Rough figures, taken from calculations and perturbed at random

## ferroelectric orthorhombic HfO₂, oxygen–hafnium divacancy
approximate hybrid DFT (HSE06) results
remark: v_Hf–v_O(-6) may not be converged; v_Hf(-4) may not be converged; v_Hf can rearrange into a lower defect
pairing energy (V_Hf′′′′ + V_O′′ -> (V_Hf-V_O)′′′′′′, isolated defects minus complex): -0.67 eV

## monoclinic ZrO2 (P21/c), C on O's site next to Ta on Zr's site
approximate hybrid DFT (HSE06) results
remark: the host may rearrange around C_O(+4)
pairing energy (C_O•••• + Ta_Zr• -> (C_O-Ta_Zr)•••••, isolated defects minus complex): -0.38 eV